Estimates for ideal, clean interfaces

Formula	Method	Interface separation energy [J m⁻²]
Tc (10-10) [P6_3/mmc] with an YGe3 (010) [Cmcm] overlayer	ML-estimated r²SCAN+rVV10	4.11
Er2O2Se (01-11) [P-3m1] with a BiNbO4 (010) [Pnna] overlayer	ML-estimated r²SCAN+rVV10	0.43
TiSi2 (010) [Cmcm] with a Sc3InN (100) [Pm-3m] overlayer	ML-estimated r²SCAN+rVV10	2.81
KI (100) [Fm-3m] with a CaMg2N2 (0001) [P-3m1] overlayer	ML-estimated r²SCAN+rVV10	0.27
YAlO3 (001) [Pnma] with a Cu2SnS3 (010) [Cc] overlayer	ML-estimated r²SCAN+rVV10	1.37
LiO (0001) [P6_3/mmc] with a GaS (0001) [P6_3/mmc] overlayer	ML-estimated r²SCAN+rVV10	0.37
HoTe (100) [Fm-3m] with a NbO (110) [Pm-3m] overlayer	ML-estimated r²SCAN+rVV10	1.55
Imm2 Cu2GeTe3(010) on Fd-3m MgCu2(111)	ML-estimated r²SCAN+rVV10	1.35